Estimates, from a fitted model

compound | ML-estimated highest phonon frequency [meV]
indium rhodium sulfide (In₂RhS): 36.9
Er0.02Sc1.98O2Te: 69.0
Ba₅Sb₃O₁₆: 94.9
BaCuH₂C₂O₇: 344
Nd₂BrCN₃: 221
cesium platinum rhenium chloride (Cs₂Pt₀.₉₉₂Re₀.₀₀₈Cl₆) (No. 225): 42.3
ZnICl: 36.4
Sb₀.₄Sn₀.₄Ti₀.₀₅Zr₀.₁₅Te: 23.7
NbCl₂N: 103
C₆Br₄Te₂: 177
Ba0.9878Gd0.0122F2.0122: 32.5
Ba₂O₆SSr: 124
Hg₃SeS₃Cl: 48.0
TiSi₂Ni: 53.5
strontium yttrium nickel oxide (SrY₂NiO₅): 95.0
rubidium sodium molybdenum sulfide (Rb₂Na₂Mo₃S₁₁): 64.4
indium iridium oxide (InIrO₄): 90.5
Ni₂LaSbO₆: 88.5
Al₀.₁₂Ga₀.₃₈In₀.₅P₀.₉₂Sb₀.₀₈ (No. 216): 51.3
barium holmium oxide (BaHoO₃): 71.4
thallium oxide (Tl₂O₅): 104
YErGe2O7 (C2): 112
intermetallic Pr₂V₃: 32.5
TlBiO3: 68.0
La₂Mg₀.₉₆Li₀.₀₄SnO₆: 84.7
Mg₄As₂O₉: 114
Ga₅As₃Se₃: 36.3
RbSmAs₄O₁₂: 120
KSeN₄: 180
lithium platinum carbide (Li₂PtC₂): 230
scandium indium oxide (Sc₁.₈In₀.₂O₃): 86.9
NbI₄F: 52.4